Rough figures, taken from calculations and perturbed at random

{"formula": "monoclinic HfO2", "sg": "P21/c", "case": "single F atom replacing O with Zr at a site normally held by Hf as its nearest neighbour", "xc": "approximate HSE06", "binding energy (positive if they attract) (Fermi level at mid-gap) [eV]": 0.03}